Output of a DFT surrogate for known or invented materials:

compound & symmetry & case & functional & result \\
\hline
(110)-oriented Fe3Pt4Ge surface & P4/mmm, no. 123 & - & an ML model of the study of adsorption in HSE06 (starting from r2SCAN's structures) & energy of sulfur adsorption with the Heyd–Scuseria–Ernzerhof (HSE06) functional -1.64 eV \\
MnAl3 & Pm-3m & (221) surface & ML-r²SCAN & r²SCAN adsorption energy of O -1.60 eV \\